Crystal, Symmetry, Theory, Shear modulus G [GPa]
Bi3 La2 Sr2, "I213, #199", ML-r2SCAN+rVV10, 22.7